Estimated by a model fitted to DFT

## orthorhombic platinum silicide (011) grown on tetragonal titanium aluminide (001)
ML-estimated r2SCAN+rVV10 results
separation work: 3.86 J/m2

## hexagonal tungsten mononitride (10-10) grown on tetragonal SrNb₄O₆(001)
ML-estimated r2SCAN+rVV10 results
separation work: 2.31 J/m2